# Properties predicted by machine learning for known or invented materials (not simulated directly)

compound & space group & method & bulk modulus K [GPa] \\
\hline
LaCu9Si4 & I4/mcm & ML-DFT (r2SCAN) & 145 \\
Sr3Ca2O5 & P21 & ML-DFT (r2SCAN) & 94 \\